Surrogate-model predictions

Crystal; Functional; Remark; Result
AlP(110)/HfSe3(001) interface; ML-predicted r2SCAN+rVV10; -; work of separation per unit area 0.36 J m⁻²
Pm-3m LaZn(110) on Fd-3m LaRh2(110); ML-predicted r2SCAN+rVV10; -; work of separation per unit area 3.14 J m⁻²
Fd-3m Lu2Ti2O7(110) on Cmc21 BaMgF4(010); ML-predicted r2SCAN+rVV10; -; work of separation per unit area 0.73 J m⁻²
Cmcm FeAl6(100) on R-3m PtCoO2(01-12); ML-predicted r2SCAN+rVV10; -; work of separation per unit area 2.89 J m⁻²
Ge(111)/AgCuS(001) interface; ML-predicted r2SCAN+rVV10; -; work of separation per unit area 1.88 J m⁻²
TbMg(111)/TiGa3(001) interface; ML-predicted r2SCAN+rVV10; -; work of separation per unit area 2.67 J m⁻²
Pnma Pd3B(010) on I-42d CuBSe2(110); ML-predicted r2SCAN+rVV10; this method failed a lab check: work of separation; work of separation per unit area 1.43 J m⁻²
ZnSe(110)/HfS3(001) interface; ML-predicted r2SCAN+rVV10; -; work of separation per unit area 0.2 J m⁻²
Fe(110) coating on Ta-terminated Ta2N(0001); ML-predicted r2SCAN+rVV10; this method has passed no lab check, and failed one on pairs that react; interface separation energy 5.5 J m⁻²
Ba2ZnN2(101)/AgInS2(110) interface; ML-predicted r2SCAN+rVV10; -; work of separation per unit area 0.57 J m⁻²
Nb4O5(100)/YZn(100) interface; ML-predicted r2SCAN+rVV10; -; work of separation per unit area 3.35 J m⁻²
Ir2P(100)/CaUO4(01-12) interface; ML-predicted r2SCAN+rVV10; this method failed a lab check: work of separation; work of separation per unit area 1.68 J m⁻²
Mg2Si(111)/TiO2(100) (P42/mnm) interface; ML-predicted r2SCAN+rVV10; -; work of separation per unit area 1.02 J m⁻²
AuZn(110)/AlGaAs2(112) [zincblende (110)] interface; ML-predicted r2SCAN+rVV10; this method failed a lab check: work of separation; work of separation per unit area 1.44 J m⁻²
Sr(111) on PbO(001) (litharge structure); ML-predicted r2SCAN+rVV10; this method failed a lab check: a work of adhesion's change between two substrates; interface separation energy 0.43 J m⁻²
Ti2GaN(10-10)/BaAu2P4(001) interface; ML-predicted r2SCAN+rVV10; this method failed a lab check: work of separation; work of separation per unit area 1.8 J m⁻²